Ga<sub>3</sub>CoLa<sub>3</sub> (space group C2/m) was studied in ML-HSE06, where its predicted E<sub>gap</sub> equals 0.00 eV. C11H18GeO10 (space group P-1) was studied in ML-HSE06, where its predicted E<sub>gap</sub> equals 5.27 eV. OsSc<sub>2</sub>Si (space group F-43m) was studied in ML-GW (G0W0 from r2SCAN), where its predicted E<sub>gap</sub> equals 0.83 eV. Ir<sub>6</sub>Sc<sub>17</sub>FeO<sub>36</sub> (space group P1) was studied in ML-HSE06, where its predicted E<sub>gap</sub> equals 2.47 eV.